All results below come from a machine-learned surrogate that estimates what the named method would give; none is a calculation or measurement. Some random noise has been added.

For Au_Zr-S_i in ZrSiO4 (I41/amd), the binding energy (positive if they attract) (between neutral defects) at the ML-estimated DFT-HSE06 level of theory is about 3.47 eV.
Based on ML-estimated DFT-HSE06, the binding energy (neutral pair from neutral constituents, positive = bound) for a complex of a Sc interstitial defect and S incorporated on the O sublattice (Sc$_{i}$–S$_{O}$) in hexagonal La$_2$O$_3$ is estimated at 0.5 eV.
In ML-estimated DFT-r2SCAN, the segregation energy per dopant atom associated with the Cl interstitial where amorphous Ho₀.₇Si₀.₃O₁.₄₁N₀.₁₆ meets Ge (100) (remark: an idealized interface; a learned potential made the glass) is about -2.5 eV.
The ML-estimated r²SCAN+rVV10 number for the interfacial work of separation (both surfaces relaxed, impurity retained by the one that binds it more strongly) of the Pb (111)/B-terminated VB₂ (0001) interface with 10.1 atoms/nm² of H (remark: this method has passed no lab check, and failed one on pairs that react) is about 0.7 J m-2.
Note that the ML-estimated DFT-HSE06 binding energy (positive if they attract) (between neutral defects) for a complex of a substitutional scandium impurity at the aluminum site and a substitutional carbon impurity at the nitrogen site in AlN is about 0.7 eV.
The ML-estimated DFT-r2SCAN value of the interface segregation energy (referenced to the dopant inside the semiconductor, negative if the best interface site attracts it) for alpha-FeSi₂ on SiGe (100) with an extra Ag atom between lattice sites at the interface (remark: an idealized interface) is about -1.68 eV.
ML-estimated DFT-r2SCAN relaxed interfacial work of separation for Cu (001) on ScB₂ (101̄1) with S impurities at 8.4e14 cm⁻² between them (remark: not checked against measurements): 1.4 J m-2.
ML-estimated DFT-HSE06 predicts the pairing energy (neutral defects, isolated defects minus complex) for a defect pair of a hafnium interstitial and a phosphorus-for-oxygen substitution in beta-gallium(III) oxide to be 1.8 eV.
[ML-estimated r²SCAN+rVV10] The relaxed adhesion energy (work per area to split the interface, minimized over which surface keeps the impurity) for Ir (111)/ReB₂ (101̄0) with H at a dose of 9.3e14 cm^-2 between film and substrate (remark: this method has passed no lab check, and failed one on pairs that react) is 2.7 J m-2.
Within the ML-estimated DFT-HSE06 approximation, the complex binding energy (neutral defects, positive = bound) for Ba on W's site next to S on Se's site in 2H-WSe2 (P63/mmc) takes the value 0.2 eV.
According to ML-estimated DFT-HSE06, the binding energy (positive if they attract) (between neutral defects) for the complex formed by indium at a substitutional site and nitrogen at a substitutional site (In_Si–N_Si) in diamond cubic Si equals 2.2 eV.
With the ML-estimated r²SCAN+rVV10 functional, the relaxed separation energy per unit area for a layer of Au (111) on a substrate of AlF₃ (011̄2) with S at 4.9 atoms per nm² sandwiched between them (remark: this method failed a lab check: a work of adhesion's change between two substrates) works out to 0.1 J m-2.
Our ML-estimated DFT-HSE06 estimate of the E_b (positive means attraction) for neutral pair from neutral constituents for Sb on Se's site next to Sb on Zn's site in zinc-blende ZnSe (F-43m) is 2.91 eV.
[ML-estimated DFT-r2SCAN] The relaxed film-substrate work of separation for the Co (0001)/Y₂SiO₅ (001) stack with Mg at 13.5 atoms per nm² between the layers (remark: not checked against measurements) is about 0.85 J m-2.
With the ML-estimated DFT-HSE06 functional, the pairing energy (neutral defects, positive = bound) for a Li-on-Si substitution complexed with an In-on-Si substitution in zinc-blende SiGe (an ordered alloy) works out to about 0.50 eV.
Going by ML-estimated DFT-r2SCAN, the segregation energy for an interstitial Sc atom at the plane of contact between Ti₅Ge₃ and SiGe (110) (remark: an idealized interface) should be about -2.0 eV.
